Cs2Rb4Be2O5 (C2/m) was studied in ML-r²SCAN shifted to the HSE06 gap, where its direct optical absorption onset E$_{onset}$ at 1 μm⁻¹ equals 4.15 eV.

Rb$_{4}$Ga$_{3}$Ge$_{3}$F$_{12}$(BH$_{4}$) (P$\bar{4}$3n) was studied in ML-r²SCAN shifted to the HSE06 gap, where its direct optical absorption onset E$_{onset}$ at 1 μm⁻¹ equals 4.39 eV.

MgMn$_{3}$O(AsO$_{4}$)$_{3}$ (C2/m) was studied in ML-r²SCAN+U shifted to the HSE06 gap, where its direct optical absorption onset E$_{onset}$ at 1 μm⁻¹ equals 2.95 eV.

Al$_{2}$InAuF$_{8}$ (I$\bar{4}$2m) was studied in ML-r²SCAN shifted to the HSE06 gap, where its direct optical absorption onset E$_{onset}$ at 1 μm⁻¹ equals 3.65 eV.

Sr3Ca3TiS8 (R-3m) was studied in ML-r²SCAN+rVV10 shifted to the HSE06 gap, where its direct optical absorption onset E$_{onset}$ at 1 μm⁻¹ equals 2.59 eV.

Ca$_{30}$CoMnO$_{32}$ (P4/mmm) was studied in ML-r²SCAN+U shifted to the HSE06 gap, where its direct optical absorption onset E$_{onset}$ at 1 μm⁻¹ equals 4.64 eV.

Within ML-r²SCAN shifted to the HSE06 gap, Na2ThN2 (P321) is found to have a direct optical absorption onset E$_{onset}$ at 1 μm⁻¹ of 2.63 eV.

Within ML-r²SCAN shifted to the HSE06 gap, NdGeSbO$_{6}$ (P2$_{1}$/c) is found to have a direct optical absorption onset E$_{onset}$ at 1 μm⁻¹ of 5.28 eV.

Within ML-r²SCAN shifted to the HSE06 gap + spin-orbit coupling, CaPo (Fm-3m) is found to have a direct optical absorption onset E$_{onset}$ at 1 μm⁻¹ of 1.99 eV.

Within ML-r²SCAN+U shifted to the HSE06 gap, SrYbIn$_{4}$O$_{7}$ (P2$_{1}$) is found to have a direct optical absorption onset E$_{onset}$ at 1 μm⁻¹ of 1.25 eV.

B$_{16}$H$_{17}$N$_{3}$O$_{4}$ (Pmm2) was studied in ML-r²SCAN+rVV10 shifted to the HSE06 gap, where its direct optical absorption onset E$_{onset}$ at 1 μm⁻¹ equals 5.14 eV.

Within ML-r²SCAN+rVV10 shifted to the HSE06 gap, Cs4K2BaU2Te4Se7 (P1) is found to have a direct optical absorption onset E$_{onset}$ at 1 μm⁻¹ of 1.28 eV.

Within ML-r²SCAN+U shifted to the HSE06 gap, Ba$_{3}$Mg$_{9}$Co$_{13}$O$_{37}$ (P1) is found to have a direct optical absorption onset E$_{onset}$ at 1 μm⁻¹ of 2.17 eV.

NbCu2AlS4 (Pca21) was studied in ML-r²SCAN shifted to the HSE06 gap, where its direct optical absorption onset E$_{onset}$ at 1 μm⁻¹ equals 1.68 eV.

Within ML-r²SCAN+rVV10 shifted to the HSE06 gap, Sr11Mg6Sb12 (C2/m) is found to have a direct optical absorption onset E$_{onset}$ at 1 μm⁻¹ of 1.42 eV.

Ca3As2 (P3121) was studied in ML-r²SCAN shifted to the HSE06 gap, where its direct optical absorption onset E$_{onset}$ at 1 μm⁻¹ equals 1.99 eV.